* amorphous Si43B51H6 at 2.571 g/cm³: ML-r2SCAN+rVV10 (remark: a learned potential made the glass) Young's modulus E 189 GPa
* Mo$_{80}$Ti$_{13}$Si$_{7}$ glass: ML-r2SCAN (remark: a learned potential made the glass; the modulus is about 15% above a fully relaxed glass's) Young's modulus E 162 GPa
* amorphous HfO$_{2}$-ZrO$_{2}$-Sc$_{2}$O$_{3}$-TiO$_{2}$ (molar ratio 55.6:23.3:11.1:10): ML-r2SCAN+rVV10 (remark: a learned potential made the glass) Young's modulus E 142 GPa
* amorphous Li$_{2}$O-Al$_{2}$O$_{3}$-P$_{2}$O$_{5}$ (molar ratio 90:6:4): ML-r2SCAN+rVV10 (remark: a learned potential made the glass) Young's modulus E 78 GPa
* Mo$_{61}$K$_{39}$ glass: ML-r2SCAN (remark: a learned potential made the glass; the modulus is about 15% above a fully relaxed glass's) Young's modulus E 26.6 GPa
* Co$_{52}$Si$_{20}$B$_{17}$Cu$_{11}$ glass: ML-r2SCAN (remark: a learned potential made the glass; the modulus is about 15% above a fully relaxed glass's) Young's modulus E 178 GPa
* amorphous ZrO$_{2}$-Al$_{2}$O$_{3}$ (molar ratio 78:22): ML-r2SCAN+rVV10 (remark: a learned potential made the glass) Young's modulus E 145 GPa
* amorphous ZrO$_{2}$-K$_{2}$O-Bi$_{2}$O$_{3}$ (molar ratio 69.3:16.3:14.4): ML-r2SCAN+rVV10 (remark: a learned potential made the glass) Young's modulus E 68 GPa